Machine-learning estimates for materials that may not exist (not simulated directly):

ML-r2SCAN+rVV10 run on ZrC (100)/1L HfSe2 contact finished: unrelaxed work of separation W_sep = 0.69 J/m2
ML-RPBE run on HfSnSe(100) slab (P4/nmm) finished: RPBE adsorption energy of H = -0.28 eV